Surrogate-model predictions

| Crystal | Case | Method | Remark | Result |
|---|---|---|---|---|
| Si-I | complex of interstitial manganese and interstitial manganese | estimated HSE06 | - | binding energy (positive if they attract) (Mn_i(0) + Mn_i(+1) → Mn_i–Mn_i(+1)) 1.04 eV |
| rutile GeO2 | Sn_Ge-Sr_Ge complex | estimated HSE06 | shallow levels aren't counted | thermodynamic charge transition level (+2/+1) from the valence band 0.15 eV |